Surrogate-model predictions

Q: What does ML-predicted r2SCAN+rVV10 give for the hexagonal NbN(10-10)/TiB(001) interface?
A: The work of separation is 3.09 J/m².

Q: What does ML-predicted r2SCAN+rVV10 give for Zr(0001)/C-terminated WC(0001) (remark: this method has passed no lab check, and failed one on pairs that react)?
A: The work of separation is 7.74 J/m².

Q: What does ML-predicted r2SCAN+rVV10 give for RuAl(110)/KCl(110) (remark: this method failed a lab check: a work of adhesion's change between two substrates)?
A: The work of separation is 0.48 J/m².

Task: estimate the ML-predicted r2SCAN+rVV10 result for I-42d CuInSe2(110) on F-43m BeTe(110).
Answer: work of separation 1.15 J/m²

Q: What does ML-predicted r2SCAN+rVV10 give for the β-Co(110)/HfTe2(0001) interface?
A: The work of separation is 1.27 J/m².

Task: estimate the ML-predicted r2SCAN+rVV10 result for the TaB2(10-12)/PtAs2(110) interface (remark: this method failed a lab check: work of separation).
Answer: work of separation 2.71 J/m²

Q: What does ML-predicted r2SCAN+rVV10 give for the Hf(10-11)/Ti5Si3(10-11) interface?
A: The work of separation is 3.82 J/m².

Task: estimate the ML-predicted r2SCAN+rVV10 result for Im-3m Ta(110) on P4/mmm MnPd(110).
Answer: work of separation 4.32 J/m²